1. Ca2Y2TaCoPd10 (space group Imm2, orthorhombic): ML-r2SCAN formation energy -0.62 eV/atom
2. CaCdSe2 (space group R-3m, rhombohedral): ML-r2SCAN+rVV10 formation energy -1.49 eV/atom
3. CaIrVO6 (space group C2/c, monoclinic): ML-r2SCAN formation energy -2.06 eV/atom
4. ordered Hg0.8Zn0.2Br2 (space group R-3m, rhombohedral): ML-r2SCAN+rVV10 formation energy -0.61 eV/atom